Estimates, from a fitted model

Columns: ML-estimated heat conductivity [W/m·K]; ML-estimated polycrystalline shear modulus [gigapascals]; ML-estimated hardness [gigapascals]; ML-estimated enthalpy of formation ΔH_f [eV/atom]; ML-estimated highest Γ-point phonon frequency [cm^-1]
HfRb₂TeO₆ [R3, rhombohedral] 4.3, 86, 7.6, -2.3, 777
In₀.₂₅Ga₀.₇₅As 10, 40.0, 5.7, -0.37, 263
RbTlS₂ 0.9, 11.9, 0.93, -0.76, 328
Lu₂Yb₂Tb₂Si₆O₂₁ 4.2, 67, 10.6, -3.5, 1065
PrY3S6 1.6, 34.2, 3.29, -2.4, 351
Li₉GaO₆ 6.3, 55, 4.63, -2.1, 698
Zr₀.₅Ti₀.₅CoSb 12, 78, 7.4, -0.71, 270
TmSbCo 2.4, 52, 5.5, -0.74, 231
La0.15Ce0.85SbS2O 0.8, 27.8, 2.43, -1.9, 487
Hf₂Ba₃O₇ 2.7, 74, 7.5, -3.6, 632
Cs3AgTe2 0.60, 5.6, 0.53, -1.0, 154
Cu0.55Ag0.1Li0.3InTe2 1.4, 15.8, 1.76, -0.43, 303
Yb₁.₁₈Sc₀.₈₂Si₂O₇ 4.5, 69, 10.7, -3.5, 1075
BaH₄SO₆ 1.1, 12.9, 1.13, -1.8, 2941
TeS2O9 3.3, 17.4, 3.02, -1.2, 1342
Ag₀.₈₃Sb₀.₁₇ [Fm3̄m, cubic] 38, 21.0, 1.78, -0.01, 148
Ca2.83Sr0.05Fe0.09Mn0.03Al2Si3O12 6.6, 106, 14.5, -3.4, 992
KInMo2S8 1.6, 9.3, 1.65, -0.69, 507
FeZrSb [F4̄3m, cubic] 12, 61, 6.8, -0.58, 255
CaNa₂O₂ 9, 46.6, 2.50, -2.2, 388
Zn₃Ge₃P₂Sb₄ 4.5, 33.5, 5.4, -0.14, 348
NaAgS 0.9, 19.8, 0.61, -0.70, 239
Cd₀.₉₃Be₀.₀₇Te 2.3, 15.0, 0.87, -0.49, 314
Gd₂.₉₅Ca₀.₀₅Fe₅O₁₂ 4.4, 71, 10.7, -2.6, 723